Si2N2O (110)/AgMg (110) interface | ML-r2SCAN+rVV10 (remark: this method failed a lab check) | work of separation: 1.87 J/m²